Estimates, from a fitted model

# ML-estimated low-frequency dielectric constant; ML-estimated enthalpy of formation from the elements [eV per atom]
As1 Br1 O2 Sr1: 10.2 -2.18
scandium iron niobium oxide (ScFe₂NbO₆): 21.3 -2.60
Ca3 O5 Sc2 Te1 (No. 123): 18.9 -3.29
Ba₀.₇Ca₀.₃TeO₃: 11.2 -2.16
neodymium titanium niobium oxide (NdTiNbO₆): 34.7 -3.35
yttrium ruthenium tantalum oxide (YRuTaO₆): 22.3 -2.69
lead titanium hafnium oxide (PbTi₀.₇₄Hf₀.₂₆O₃) (No. 99): 192 -2.57
Fe₁.₉₇₇As₀.₀₀₀₈P₀.₀₁₃₂O₃: 22.3 -1.71
O6 Te1 V2: 20.8 -2.03
potassium copper oxide (K₂Cu₂O₃): 7.9 -1.20
O6 Pb1 Si1 Te1: 19.9 -1.85
Cr1 O7 S1 Sb5: 21.3 -1.43
Ba4YB3O10: 11.7 -3.22
cobalt indate: 10.4 -1.75
NiF₁.₈Cl₀.₂: 4.97 -2.13
europium barium magnesium oxide (Eu₁.₈Ba₀.₂MgO₄): 16.9 -3.27